At the ML-DFT (r2SCAN) level, monoclinic SrLaIn2 [P21/m] shows a spectral width of the hyperbolic regime of 0.000 eV.